GeP (germanium phosphide) (No. 12), Ga dopant on a P site (Ga_P); ML-r2SCAN+rVV10 with HSE06 band edges (remark: further charges may be stable); (0/−1) CTL above the VBM 0.36 eV
NbSb3O8 (No. 7); ML-r²SCAN; hole effective mass 2.96 mₑ